Estimates for ideal, clean interfaces

ML-estimated r2SCAN+rVV10 run on zircon-structured HfSiO4 (101)–Al (001) interface (remark: this method failed a lab check: a work of adhesion's change between two substrates) finished: work of separation = 1.21 J/m²
ML-estimated r2SCAN+rVV10 run on LaH2 (111) deposited on cubic ZnS (111)A (remark: this method failed a lab check: work of separation) finished: work of separation = 1.18 J/m²
ML-estimated r2SCAN+rVV10 run on Ta(110) on NiGe(111) (MnP structure) (remark: this method has passed no lab check, and failed one on pairs that react) finished: work of separation = 4.01 J/m²
ML-estimated r2SCAN+rVV10 run on Im-3m W(100) on Fm-3m Co(100) finished: work of separation = 4.85 J/m²
ML-estimated r2SCAN+rVV10 run on ThRh3 (111) deposited on Pt2Te3 (0001) finished: work of separation = 2.06 J/m²
ML-estimated r2SCAN+rVV10 run on R-3m PdCoO2(0001) on P-62m CaAgAs(10-10) (remark: this method failed a lab check: work of separation) finished: work of separation = 3.25 J/m²
ML-estimated r2SCAN+rVV10 run on R-3c AlF3(10-11) on P3121 GaPO4(0001) finished: work of separation = 1.79 J/m²
ML-estimated r2SCAN+rVV10 run on P63/mmc Sr(10-10) on P63/mmc Nb4AlC3(0001) finished: work of separation = 1.89 J/m²
ML-estimated r2SCAN+rVV10 run on TaGe2 (0001) deposited on Nb3Ge (111) finished: work of separation = 3.6 J/m²
ML-estimated r2SCAN+rVV10 run on TbZn (100) deposited on Pd4S (001) finished: work of separation = 4.72 J/m²
ML-estimated r2SCAN+rVV10 run on Fe3O4 (100) deposited on Sr2Nb2O7 (010) (remark: this method failed a lab check: work of separation) finished: work of separation = 1.13 J/m²
ML-estimated r2SCAN+rVV10 run on Ba4Ta2O9 (0001) deposited on Cu2O (111) finished: work of separation = 0.71 J/m²